compound, space group, case, method, remark, result
tetragonal Sc6Mn8Al10GaPd3, P4/mmm, -, ML-DFT-r2SCAN, -, plasma frequency 2.5 eV
amorphous Si20Se60Te20, -, -, ML-r2SCAN+rVV10, a learned potential made the glass, Young's modulus 13 GPa
trigonal TaCrAlC, P-3m1, -, ML-DFT-r2SCAN, -, estimated band gap 0.0 eV
Nb5V2Mo12W5, P3, -, ML-DFT-r2SCAN, -, shear modulus 110 GPa
orthorhombic CdGaBiSe, I212121, -, ML-r2SCAN+rVV10, -, formation energy -0.3 eV per atom
tin(100) on top of aluminum phosphate (10−12), -, -, ML-r2SCAN+rVV10, this method failed a lab check, work of separation 0.3 J/m²
AlAs0.5625Sb0.4375/In0.3125Al0.6875As on InAs(001), -, -, ML-HSE06 + spin-orbit coupling, this method failed a lab check, electron barrier from the first layer into the second -0.1 eV
P63/mmc Ti2GaN(0001)/Fdd2 palladium tetrafluoride (100) interface, -, -, ML-r2SCAN+rVV10 with HSE06 band edges, this method failed a lab check, electron barrier 1.2 eV
Sr4LaAsSe4, P4/mbm, -, ML-r2SCAN+rVV10, -, formation energy -2.2 eV per atom
"junction between β-In0.5Al0.5GaO3 and β-InScO3, coherently strained to (−201)-oriented β-Ga2O3", -, -, an ML model of a dielectric-dependent hybrid + spin-orbit coupling, this method failed a lab check, hole barrier from the first layer into the second -0.1 eV
orthorhombic ordered Hg0.2Zn0.8Te, Cmc21, -, ML-r2SCAN+rVV10, -, hole mass 0.6 m_e
monoclinic Ca5Ti2SnSe2Br6, C2/m, -, ML-r2SCAN+D4, -, formation energy -1.8 eV per atom
orthorhombic TiTe, Pnma, -, ML-DFT-r2SCAN, -, phonon-limited resistivity at 300 K 111 μΩ cm
monoclinic Ni3GeV4O16, P21, -, ML-DFT-HSE06, -, estimated band gap 1.6 eV
glassy Si16.4Y11.6Ta6.2O65.8, -, -, ML-DFT-r2SCAN, a learned potential made the glass, estimated gap with tail states 4.2 eV
monoclinic YMoN3, P21/m, point defect N_i, ML-DD-RSH-CAM, further charges may be stable, transition level above valence band (0/-1) 2.0 eV
a-Se0.46Ge0.4As0.07Te0.07, -, -, ML-r2SCAN+D3, a learned potential made the glass, estimated gap without tail states 1.4 eV
a-As0.34Ge0.31Ga0.29S0.06, -, -, ML-r2SCAN+D3, a learned potential made the glass, formation energy -0.2 eV/atom
monoclinic Y4Cr5Si3C, C2/m, -, ML-DFT-r2SCAN, -, formation energy -0.4 eV per atom
a-Mg0.4B0.3Al0.3O1.3, -, -, ML-DFT-r2SCAN, a learned potential made the glass, static dielectric constant 8
Ca3Cd14S7N16, P-1, -, ML-r2SCAN+rVV10, without LO-TO splitting, highest zone-center phonon 1642 cm⁻¹
FeCoNiGa, F-43m, (311) surface, an ML model of the study of adsorption in HSE06+D4 (starting from r2SCAN's structures), -, adsorption energy of H by HSE06+D4 -0.9 eV
hexagonal Cr16Sn5C12(0001) surface, P63/mmc, -, ML-r2SCAN+rVV10, -, surface energy 0.6 J/m²
stack with a mixed oxide of indium (50%) and yttrium (50%) between amorphous SiO2 and amorphous HfO2, -, -, ML-DFT-r2SCAN, a learned potential made the glass; this method failed a lab check; the HfO2 is largely crystalline, threshold shift -0.26 V